According to ML-DFT-r2SCAN, Na2Al2Si2TeSe7 (P1) has an electronic contribution to the dielectric constant of 4.95.

At the ML-PBEsol+U level, Zn3MnO4 (I-42m) shows an electronic contribution to the dielectric constant of 4.90.

At the ML-r2SCAN+U and HSE06 level, FeCoIn2O6 (R3) shows an electronic contribution to the dielectric constant of 5.17.

At the ML-r2SCAN and PBEsol+U level, Mg2TeSe (P32) shows an electronic contribution to the dielectric constant of 4.93.

According to ML-DFT-r2SCAN, Cs2CaPdS4O15 (P-1) has an electronic contribution to the dielectric constant of 2.52.

According to ML-DFT-r2SCAN, Y2ThS5 (Pnma) has an electronic contribution to the dielectric constant of 7.31.

According to ML-DFT-HSE06, K2HfO3 (Pnma) has an electronic contribution to the dielectric constant of 2.81.

At the ML-r2SCAN and r2SCAN+rVV10 level, wurtzite-kesterite Cu2ZnGeS4 shows an electronic contribution to the dielectric constant of 7.90.